Machine-learning estimates, not calculations

crystal; case; theory; binding energy (positive if they attract) (Be_i(+2) + H_i(+1) → Be_i–H_i(+3)) [eV]
zinc-blende SiC; extra Be atom between lattice sites with an interstitial H atom as its nearest neighbour; ML-HSE06; -0.66